# Approximate values from a learned model for materials that may not exist (not calculations)

ML-HSE gives ordered NaSb0.5As2P0.5 (I-4) an optical dielectric constant of 8.9.

an ML model of a dielectric-dependent hybrid with spin–orbit coupling gives CaHfO3/K0.5Ag0.5TaO3 on LaGaO3(001) (remark: this method failed a lab check) an electron barrier from CaHfO3 into K0.5Ag0.5TaO3 of -2.63 eV.